Estimated by a model fitted to DFT

Formula  Theory  Ideal work of separation [J/m²]
P-3m1 ZrTe2 (0001)/P-3m1 HfTe2 (0001) junction  ML-predicted r2SCAN+rVV10  0.35